Predictions of a model fitted to DFT for possibly hypothetical materials:

[ML-HSE06] La2Al3Cd2Si3O5 [R-3m]: estimated band gap = 0.2 eV
[ML-r2SCAN and HSE06] K8Tl3Zn2F15 [I4mm]: static permittivity = 10